Estimated by a model fitted to DFT

According to surrogate r²SCAN+rVV10, ScAl3(100) grown on LaPb3(110) has a W_sep of 1.58 J/m².

According to surrogate r²SCAN+rVV10, CaSe(100) grown on Sc2O2S(0001) has a W_sep of 0.5 J/m².

At the surrogate r²SCAN+rVV10 level, NbP(103) grown on MgBr2(0001) (remark: this method failed a lab check: work of separation) shows a W_sep of 0.22 J/m².

At the surrogate r²SCAN+rVV10 level, Pa(101) grown on Y2C(0001) shows a W_sep of 2.28 J/m².

According to surrogate r²SCAN+rVV10, DyH2(110) grown on Cr3Si(110) has a W_sep of 3.07 J/m².

At the surrogate r²SCAN+rVV10 level, Ni3Se2(01-12) grown on CoSi(110) shows a W_sep of 2.08 J/m².

At the surrogate r²SCAN+rVV10 level, Re(10-11) grown on ScS(100) shows a W_sep of 2.35 J/m².

At the surrogate r²SCAN+rVV10 level, YPd3(110) grown on Ta2Ni(110) shows a W_sep of 4.72 J/m².

According to surrogate r²SCAN+rVV10, In(101) grown on BaMoO4(001) (remark: this method failed a lab check: work of separation) has a W_sep of 0.41 J/m².

At the surrogate r²SCAN+rVV10 level, Pd3S(110) grown on SrRuO3(100) shows a W_sep of 1.98 J/m².

According to surrogate r²SCAN+rVV10, Ru5Si3(100) grown on ErMg(110) has a W_sep of 3.8 J/m².

According to surrogate r²SCAN+rVV10, Fe(110) grown on TiPtGe(110) (remark: this method failed a lab check: work of separation) has a W_sep of 4.17 J/m².